Surrogate-model predictions

ML-r²SCAN+rVV10 gives ScAl3(100) on a NdB3O6(10-1) substrate (remark: this method failed a lab check: work of separation) a work of separation (WoS) of 0.9 J m⁻². ML-r²SCAN+rVV10 predicts that BaSe3(100) on a BeO(10-10) substrate has a work of separation (WoS) of 0.5 J m⁻². ML-r²SCAN+rVV10 predicts that Pm-3m TbZn(110) on P2/c ZnWO4(010) (remark: this method failed a lab check: work of separation) has a work of separation (WoS) of 1.99 J m⁻². ML-r²SCAN+rVV10 gives HfH2(112) on a TaSi2(10-11) substrate a work of separation (WoS) of 2.96 J m⁻². ML-r²SCAN+rVV10 predicts that AlB2(0001) on a KSmS2(0001) substrate (remark: this method failed a lab check: work of separation) has a work of separation (WoS) of 0.33 J m⁻². ML-r²SCAN+rVV10 predicts that Pm-3m ScRh3(110) on Fm-3m AgBr(110) (remark: this method failed a lab check: work of separation) has a work of separation (WoS) of 2.04 J m⁻². ML-r²SCAN+rVV10 gives the Rh(111)–α-silicon nitride-type Si3N4(10−10) interface (remark: this method failed its lab check) an interfacial cleavage energy of 2.82 J m⁻². ML-r²SCAN+rVV10 predicts that TlErS2(0001) on a ThOTe(001) substrate has a work of separation (WoS) of 0.19 J m⁻². ML-r²SCAN+rVV10 predicts that Nb5Te4(110) on a HoHg(100) substrate has a work of separation (WoS) of 1.89 J m⁻². ML-r²SCAN+rVV10 gives CoGa(110) on a cubic CdSe(110) substrate (remark: this method failed a lab check: work of separation) a work of separation (WoS) of 1.1 J m⁻². ML-r²SCAN+rVV10 predicts that PrH2(111) on a CuScS2(11-20) substrate (remark: this method failed a lab check: work of separation) has a work of separation (WoS) of 1.21 J m⁻². ML-r²SCAN+rVV10 gives V6C5(0001) on a PtIn2(111) substrate a work of separation (WoS) of 2.25 J m⁻². ML-r²SCAN+rVV10 gives Fm-3m Ca(100) on Cmcm YGe3(021) a work of separation (WoS) of 2.05 J m⁻². ML-r²SCAN+rVV10 predicts that LaPd3(100) on a VN(100) substrate has a work of separation (WoS) of 2.39 J m⁻². ML-r²SCAN+rVV10 gives Cr(110) on a ZnSnP2(110) substrate (remark: this method failed a lab check: work of separation) a work of separation (WoS) of 2.83 J m⁻². ML-r²SCAN+rVV10 gives ZrB2(10-11) on a LaSb(100) substrate a work of separation (WoS) of 2.06 J m⁻².